Surrogate-model predictions

At the ML-estimated r2SCAN+rVV10 level, the B2 PrHg (110)/α-B6O (01-12) interface (remark: this method failed a lab check: work of separation) shows an interfacial work of separation of 2.7 J/m².